Properties predicted by machine learning.

crystal  functional  remark  predicted Tauc optical gap [eV]
a-Si0.98Zr0.02OxNy (N/(N+O) = 0.55)  ML-r2SCAN with HSE06's shift  a learned potential made the glass; this method failed a lab check  4.26
amorphous As4Se65S31  ML-r2SCAN with HSE06's shift  a learned potential made the glass; this method failed a lab check  1.68
amorphous Al47Nb45Si8 oxide  ML-r2SCAN with HSE06's shift  a learned potential made the glass; this method failed a lab check  4.40
a-O64Sn36  ML-r2SCAN with HSE06's shift  a learned potential made the glass; this method failed a lab check  2.04
a-Si0.91Ca0.09O1.91  ML-r2SCAN with HSE06's shift  a learned potential made the glass; this method failed a lab check  7.24
a-SiO2-Al2O3-MgO-B2O3 (23.7 mol% Al2O3, 19.2 mol% MgO and 4.5 mol% B2O3, balance SiO2)  ML-r2SCAN with HSE06's shift  a learned potential made the glass; this method failed a lab check  6.21
a-W0.91B0.09OxNy (N/(N+O) = 0.39)  ML-r2SCAN with HSE06's shift  a learned potential made the glass; this method failed a lab check  3.05
amorphous Ca57Co43 oxide  ML-r2SCAN with HSE06's shift  a learned potential made the glass; this method failed a lab check  3.92